Estimates, from a fitted model

For each compound: ML-estimated band gap [electron volts]; ML-estimated melting point [K]; ML-estimated atomic volume Ω [Å³]
Na4SO5 | 5.06 1064 12.6
K3CrO3 | 1.96 1207 18.8
KSe | 1.70 876 35
Si0.05AsH20C23.95I | 2.24 472 11.4
Ba3EuNb2Mn3O14 | 1.89 1830 13.1
SrZnSeF | 2.76 1386 19.8
Mg2Ca0.2Cd0.8TeO6 | 3.99 1804 11.2
Ge0.9Sn0.1S (Pnma) | 1.51 847 21
Ga1.99Ag0.01Se2.99 | 2.17 1276 25
Rh0.3Sm0.7BSb2O8 | 2.53 1529 12.5
Tl5H4N2 | 1.28 450 18.9
Ge0.05Pb0.95Se0.9S0.1 | 0.27 1230 28
Cu2FO3 | 1.39 861 10.9
Nb7Cu3S19 | 0.86 1367 19.1
Rb0.4K0.6HC2O2 | 3.69 720 13.1
OsH10C10 (Pnma) | 4.03 463 9.7